Estimated by a model fitted to DFT

compound  functional  remark  work of separation [J/m²]
I4/mcm Nb5Ge3(211) on P4/nmm Ba2OTe(001)  estimated r²SCAN+rVV10  this method failed a lab check: work of separation  0.7